Estimates for ideal, clean interfaces

ML-r2SCAN+rVV10 run on interface between Ru(0001) and PdSi(111) (MnP structure) (remark: this method has passed no lab check, and failed one on pairs that react) finished: interface separation energy = 3.69 J m⁻²